Machine-learning estimates, not calculations

{"compound": "ZrW2(111) (Fd-3m) on a MoP(0001) (P-6m2) substrate", "method": "ML-r2SCAN+rVV10", "work of separation W_sep [J m⁻²]": 6.58}
{"compound": "CrB4(100) (Pnnm) on a Pt(111) (Fm-3m) substrate", "method": "ML-r2SCAN+rVV10", "work of separation W_sep [J m⁻²]": 4.51}